Approximate values from a learned model (not simulated directly):

ML-r²SCAN+U predicts that Zr2Ta3Sb9O26 (P-4m2, No. 115) has a shear modulus of 59 GPa.
ML-DFT-r2SCAN gives Lu20FeRh3Au36 (P-4m2, No. 115) a shear modulus of 39 GPa.
ML-DFT-PBEsol predicts that ZrNi2P4 (I4/mmm, No. 139) has a shear modulus of 68 GPa.
ML-r²SCAN+U gives Mg3Ni3Fe2O9 (Fdd2, No. 43) a shear modulus of 95 GPa.
ML-DFT-r2SCAN gives CsRb2Y12Mn14Al9In7 (C2, No. 5) a shear modulus of 28 GPa.
ML-DFT-r2SCAN predicts that ZnIrAsO6 (P-31c, No. 163) has a shear modulus of 65 GPa.
ML-DFT-r2SCAN gives LaSi8Ni6Pt2 (P4/nbm, No. 125) a shear modulus of 73 GPa.
ML-DFT-r2SCAN gives BaCaSi4 (Pnma, No. 62) a shear modulus of 20 GPa.